P63/mmc NiSb(0001) on P-6m2 InSe(0001) | ML-r2SCAN+rVV10 with HSE06 band edges (remark: this method failed a lab check) | electron injection barrier 0.15 eV
P6/mmm NbAu2(11-20) on Cmce LaOS(110), fit 3 | ML-r2SCAN+rVV10 with HSE06 band edges (remark: this method failed a lab check) | electron injection barrier 1.78 eV
TaB$_{2}$(10-11)/Bi$_{2}$Se$_{3}$(0001) | ML-r2SCAN+rVV10 with HSE06 band edges (remark: this method failed a lab check) | electron injection barrier -0.92 eV
NbB(010)/SrTiO$_{3}$(100) | ML-r2SCAN+rVV10 with HSE06 band edges (remark: this method failed a lab check) | electron injection barrier 0.32 eV
NbSe$_{2}$(0001)/KMnF$_{3}$(100) | ML-r2SCAN+rVV10 with HSE06 band edges (remark: this method failed a lab check) | electron injection barrier 3.79 eV
CaAg(001)/Ta$_{3}$N$_{5}$(110) | ML-r2SCAN+rVV10 with HSE06 band edges (remark: this method failed a lab check) | electron injection barrier 0.14 eV
FeNi$_{3}$(110)/cubic LaAlO$_{3}$(110), lattice match 3 | ML-r2SCAN+rVV10 with HSE06 band edges (remark: this method failed a lab check) | electron injection barrier 1.18 eV
YGe(010)/SrMg$_{2}$N$_{2}$(0001) | ML-r2SCAN+rVV10 with HSE06 band edges (remark: this method failed a lab check) | electron injection barrier 0.97 eV
Fd-3m LaRu2(100) on R3m GeTe(11-20) | ML-r2SCAN+rVV10 with HSE06 band edges (remark: this method failed a lab check) | electron injection barrier 0.65 eV
Nb$_{2}$GaC(0001)/MgF$_{2}$(110) | ML-r2SCAN+rVV10 with HSE06 band edges (remark: this method failed a lab check) | electron injection barrier 2.48 eV
CoGe(100)/Bi$_{2}$Te$_{3}$(0001) | ML-r2SCAN+rVV10 with HSE06 band edges (remark: this method failed a lab check) | electron injection barrier -0.60 eV
CuSe$_{2}$(010)/PbTe(111) | ML-r2SCAN+rVV10 with HSE06 band edges (remark: this method failed a lab check) | electron injection barrier 0.63 eV
V$_{3}$Sn(100)/NaErS$_{2}$(10-14) | ML-r2SCAN+rVV10 with HSE06 band edges (remark: this method failed a lab check; 4f levels left out) | electron injection barrier 0.61 eV
Pmmn Cu3Al(001) on Fm-3m Li2O(111) | ML-r2SCAN+rVV10 with HSE06 band edges (remark: this method failed a lab check) | electron injection barrier 4.25 eV
Fe$_{3}$Al(100)/InP(110) | ML-r2SCAN+rVV10 with HSE06 band edges (remark: this method failed a lab check) | electron injection barrier 0.43 eV
NbP(101)/Bi$_{2}$GeO$_{5}$(110), lattice match 2 | ML-r2SCAN+rVV10 with HSE06 band edges (remark: this method failed a lab check) | electron injection barrier 0.60 eV
Pnma Ni2Ge(001) on R3c BiFeO3(11-20) | ML-r2SCAN+rVV10 with HSE06 band edges (remark: this method failed a lab check) | electron injection barrier 1.22 eV
P63/mmc Nd(0001) on P6322 BaAl2O4(0001) | ML-r2SCAN+rVV10 with HSE06 band edges (remark: this method failed a lab check; 4f levels left out) | electron injection barrier 0.75 eV
Ca(111)/InGaP$_{2}$(100) [zincblende (110)] | ML-r2SCAN+rVV10 with HSE06 band edges (remark: this method failed a lab check) | electron injection barrier 0.73 eV
Pd(111)/tetragonal BaTiO$_{3}$(100) | ML-r2SCAN+rVV10 with HSE06 band edges (remark: this method failed a lab check) | electron injection barrier 0.53 eV
Ag(100)/RuS$_{2}$(100) | ML-r2SCAN+rVV10 with HSE06 band edges (remark: this method failed a lab check) | electron injection barrier 0.22 eV
MoC(10-11)/Ge(100) | ML-r2SCAN+rVV10 with HSE06 band edges (remark: this method failed a lab check) | electron injection barrier 0.64 eV
tetragonal MoO$_{2}$(100)/Cu$_{2}$SnS$_{3}$(010) | ML-r2SCAN+rVV10 with HSE06 band edges (remark: this method failed a lab check) | electron injection barrier 0.10 eV
VB(010)/KLaS$_{2}$(10-14) | ML-r2SCAN+rVV10 with HSE06 band edges (remark: this method failed a lab check) | electron injection barrier 0.49 eV
Ti$_{2}$O(0001)/hexagonal MoTe$_{2}$(0001) | ML-r2SCAN+rVV10 with HSE06 band edges (remark: this method failed a lab check) | electron injection barrier 0.41 eV
rock-salt NbN(100)/Bi$_{2}$MoO$_{6}$(110) | ML-r2SCAN+rVV10 with HSE06 band edges (remark: this method failed a lab check) | electron injection barrier 0.07 eV
HgIn(10-14)/AlGaAs$_{2}$(001) [zincblende (100)] | ML-r2SCAN+rVV10 with HSE06 band edges (remark: this method failed a lab check) | electron injection barrier 1.11 eV
Mg(0001)/SrMoO$_{4}$(001) | ML-r2SCAN+rVV10 with HSE06 band edges (remark: this method failed a lab check) | electron injection barrier 0.40 eV
I4/mmm Gd2BiO2(101) on Pnma CaTiO3(100) | ML-r2SCAN+rVV10 with HSE06 band edges (remark: this method failed a lab check; 4f levels left out) | electron injection barrier 0.21 eV
Fm-3m Co(111) on P63/mmc LaSeF(0001) | ML-r2SCAN+rVV10 with HSE06 band edges (remark: this method failed a lab check) | electron injection barrier 0.29 eV
PdCoO$_{2}$(01-15)/corundum-type Rh$_{2}$O$_{3}$(01-12) | ML-r2SCAN+rVV10 with HSE06 band edges (remark: this method failed a lab check) | electron injection barrier 1.32 eV
Ir(111)/Sr$_{2}$Ta$_{2}$O$_{7}$(010) | ML-r2SCAN+rVV10 with HSE06 band edges (remark: this method failed a lab check) | electron injection barrier 0.52 eV